Estimates, from a fitted model

Columns: ML-estimated thermal conductivity [W/(cm K)]; ML-estimated highest phonon frequency ω_max [cm⁻¹]; ML-estimated formation enthalpy [eV per atom]; ML-estimated Debye temperature θ_D [K]; ML-estimated volume per atom [Å^3]
AlC2Cl9 | 0.014, 1110, -0.79, 160, 27.1
MgZn2Sn3Sb6 | 0.019, 269, -0.14, 230, 31.5
SiSnTe3 | 0.013, 482, -0.23, 150, 31.3
BaZn3S4 | 0.016, 364, -1.4, 300, 22.0
V2BaSe4 | 0.011, 307, -1.3, 220, 23.7
NbCoSi2 | 0.19, 456, -0.62, 560, 13.31
SrFBaBiS3 | 0.0078, 346, -2.0, 230, 25.3
Lu2Ho2Er2Si6O21 | 0.039, 1068, -3.6, 480, 12.72